Machine-learning estimates for possibly hypothetical materials (not first-principles results):

[ML-r²SCAN + spin-orbit coupling] Bi2CuBO6 [P21/c]: Eg (r2SCAN+SOC) = 0.6 eV
[ML-r²SCAN + spin-orbit coupling] Al1 Re1 Si1 [I4mm, #107]: Eg (r2SCAN+SOC) = 0.4 eV
[ML-r²SCAN + spin-orbit coupling] Cs2TlCd2Cl7 [I4/mmm]: Eg (r2SCAN+SOC) = 3.4 eV
[ML-r²SCAN + spin-orbit coupling] Al3 N1 S3 [Pnma, #62]: Eg (r2SCAN+SOC) = 3.1 eV
[ML-r²SCAN + spin-orbit coupling] NASICON-type SrTi4(PO4)6: Eg (r2SCAN+SOC) = 3.3 eV
[ML-r²SCAN + spin-orbit coupling] As1 Ba1 Li1 Se3 [C2/m, #12]: Eg (r2SCAN+SOC) = 1.4 eV
[ML-r²SCAN + spin-orbit coupling] Bi4 Cd1 S7 [Cm, #8]: Eg (r2SCAN+SOC) = 0.7 eV
[ML-r²SCAN + spin-orbit coupling] CaMoO4 [P21/c]: Eg (r2SCAN+SOC) = 4.6 eV
[ML-r²SCAN + spin-orbit coupling] NaCa4SiS4 [Pban]: Eg (r2SCAN+SOC) = 1.2 eV
[ML-r²SCAN + spin-orbit coupling] Fr3IF2 [P-3m1]: Eg (r2SCAN+SOC) = 3.5 eV
[ML-r²SCAN + spin-orbit coupling] C6H21BN3P [Cc, #9]: Eg (r2SCAN+SOC) = 5.4 eV
[ML-r²SCAN + spin-orbit coupling] As2 Cs4 Na1 Rb1 [P-6m2, #187]: Eg (r2SCAN+SOC) = 0.3 eV
[ML-r²SCAN + spin-orbit coupling] Ag2 Si1 Te3 [Cc, #9]: Eg (r2SCAN+SOC) = 0.6 eV
[ML-r²SCAN + spin-orbit coupling] CeCl3F [C2/m]: Eg (r2SCAN+SOC) = 1.0 eV
[ML-r²SCAN + spin-orbit coupling] Ge7MoTe16 [I-4]: Eg (r2SCAN+SOC) = 0.2 eV
[ML-r²SCAN + spin-orbit coupling] As1 F5 Rb2 [I4mm, #107]: Eg (r2SCAN+SOC) = 5.4 eV
[ML-r²SCAN + spin-orbit coupling] Ba2 Na4 P4 Si1 [Cc, #9]: Eg (r2SCAN+SOC) = 1.2 eV
[ML-r²SCAN + spin-orbit coupling] Bi3 I2 Na1 O4 [Amm2, #38]: Eg (r2SCAN+SOC) = 1.6 eV
[ML-r²SCAN + spin-orbit coupling] Mn3 N4 W1 [Pmn21, #31]: Eg (r2SCAN+SOC) = 1.5 eV
[ML-r²SCAN + spin-orbit coupling] La1 O6 Si1 Ta1 [C2, #5]: Eg (r2SCAN+SOC) = 4.5 eV
[ML-r²SCAN + spin-orbit coupling] ThMgH16OsPt [I-4]: Eg (r2SCAN+SOC) = 2.5 eV
[ML-r²SCAN + spin-orbit coupling] ErKSe2 [Pmn21] (remark: 4f levels left out): Eg (r2SCAN+SOC) = 2.1 eV
[ML-r²SCAN + spin-orbit coupling] As1 Cl6 Cs1 [C2/c, #15]: Eg (r2SCAN+SOC) = 1.7 eV
[ML-r²SCAN + spin-orbit coupling] Ag1 Ca3 O6 Sb1 [I4/mcm, #140]: Eg (r2SCAN+SOC) = 1.8 eV